Estimates for ideal, clean interfaces

trigonal PtTe$_{2}$(0001) on tetragonal Ag$_{2}$BaGeS$_{4}$(100) by ML-predicted r2SCAN+rVV10 (remark: this method failed a lab check: work of separation) -> work of separation 0.3 J/m²
cubic Na(110) on rhombohedral CrGeTe$_{3}$(0001) by ML-predicted r2SCAN+rVV10 (remark: this method failed a lab check: work of separation) -> work of separation 0.7 J/m²